These calculated values have been blurred a little, so none is exact

monoclinic HfO2, vacancy of Hf next to interstitial Li
functional: approximate HSE06
remark: the host may rearrange around v_Hf–Li_i(+2); a lower state of v_Hf–Li_i(+2) may be missing; v_Hf(+1) can rearrange into a lower defect; the host may rearrange around v_Hf(+1); a lower state of v_Hf(+1) may be missing
Fermi-level-dependent binding energy at the host's own trapped hole's level: 1.52 eV

α-Al2O3, Pd on interstitial sites in charge state +2, unpaired electrons: 2
functional: approximate r2SCAN
remark: If the spin changes on the way, to 0 unpaired electrons, the barrier in r2SCAN could be as low as 2.42 eV; If the spin changes on the way, to 0 unpaired electrons, the barrier in HSE06 could be as low as 2.41 eV
hopping barrier for long-range diffusion (in all three dimensions): 2.88 eV